Surrogate-model predictions

ML-predicted r2SCAN+rVV10 gives a film of tetragonal Nb$_{5}$Si$_{3}$(100) on orthorhombic Hf$_{3}$AlN(021) a work of separation per unit area of 3.87 J m⁻².